This document contains no calculations or measurements, only machine-learned estimates of what each named method would give. Some random noise has been added.

ML-HSE06 predicts the binding energy (neutral pair relative to its separate neutral parts, positive if bound) for the Be monovacancy adjacent to the Be vacancy in wurtzite BeO to be 0.55 eV.
Density functional theory with ML-HSE06 puts the trapping energy (energy released when the neutral cluster binds one more neutral interstitial) for an extra Ni atom between lattice sites attached to a single SeV defect in Si at 2.9 eV.
Note that the ML-HSE06 binding energy (separated minus paired, all defects neutral) for one Ru atom in place of a host Ge atom as a nearest neighbour of substitutional Bi on the Ge site in SiGe (F-43m) is 1.18 eV.
Based on ML-HSE06, the interstitial-to-cluster binding energy for an interstitial vanadium atom added to a monovacancy with one Be substituted in its first shell in Si (Fd-3m) (remark: all defects neutral) is estimated at about 3.0 eV.
Within ML-HSE06, the pair dissociation energy (energy needed to split the neutral pair into isolated neutral defects) for substitutional Sb on the Ge site and a single Mg atom replacing Ge in adjacent positions in the rutile GeO2 lattice comes to 3.55 eV.
In ML-HSE06, the pair binding energy (neutral charge states, negative if unbound) associated with a defect pair in zinc-blende InP with a single F interstitial next to Ba substituting for In is 0.9 eV.
For EuSi2 (ThSi2 type) on Si(001) with an interstitial S atom at the interface (remark: an idealized interface), the ML-r2SCAN segregation energy (best interface site versus semiconductor bulk, negative values favour pile-up) is -4.72 eV.
The entry for the Br-on-Ge substitution and substitutional Ru on the Ge site in adjacent positions in the Ge lattice records the ML-HSE06 neutral-pair binding energy as 1.39 eV.
For a pair of adjacent defects in SiGe comprising the Mn interstitial and Br occupying one Ge site, the complex binding energy (sum of the two neutral formation energies minus that of the neutral pair) at the ML-HSE06 level of theory is about 1.9 eV.
